Calculated results with some random noise added

O at an interstitial site paired with the O_i defect at nearest-neighbour distance in o-HfO2 (Pca21) was studied in approximate HSE06, where its binding energy of the -2 complex equals 0.55 eV.